These calculated values have been blurred a little, so none is exact

At the approximate HSE06 level, the Mg-on-B substitution and interstitial H side by side in c-BN shows a ε(+1/0) − E_V of -0.45 eV. According to approximate HSE06, carbon replacing an oxygen atom in monoclinic HfO2 (space group P21/c) has a +4/+3 level relative to the VBM of 3.07 eV. According to approximate HSE06, a complex of F on the N site and substitutional F on the N sublattice in wurtzite GaN has a location of ε(+2/0) above the valence band edge of 2.26 eV.